Estimates, from a fitted model

Correction: the ML-estimated forbidden gap of CaIr0.37Pt0.63O3 (Cmcm) is 0.34 electron volts. Correction: the ML-estimated forbidden gap of K3PO4 is 6.85 electron volts. Correction: the ML-estimated forbidden gap of Li2NiSn3O8 is 3.01 electron volts. Correction: the ML-estimated forbidden gap of PrYO3 (P-3m1) is 5.11 electron volts. Correction: the ML-estimated forbidden gap of Zn0.89In0.11S is 3.41 electron volts. Correction: the ML-estimated forbidden gap of La3Ga5O12 is 4.20 electron volts. Correction: the ML-estimated forbidden gap of GeS0.05Te0.95 is 0.27 electron volts. Correction: the ML-estimated forbidden gap of CsO2Y is 4.61 electron volts. Correction: the ML-estimated forbidden gap of RbAg5(PSe4)2 is 1.71 electron volts. Correction: the ML-estimated forbidden gap of Ge2Sb2Se3O2 is 1.45 electron volts. Correction: the ML-estimated forbidden gap of Na1.96Li0.04Ti3O7 (P2_1/m, No. 11) is 3.77 electron volts. Correction: the ML-estimated forbidden gap of Si0.8Ge0.2O2 (P3121) is 8.20 electron volts. Correction: the ML-estimated forbidden gap of Hg3TeS2 is 0.51 electron volts. Correction: the ML-estimated forbidden gap of Sr0.1Ba0.9S (P6_3/mmc, No. 194) is 3.88 electron volts. Correction: the ML-estimated forbidden gap of Cs2Cd0.9Hg5.1S7 is 1.59 electron volts. Correction: the ML-estimated forbidden gap of Tl4SrTe3 (I4/mcm) is 0.76 electron volts.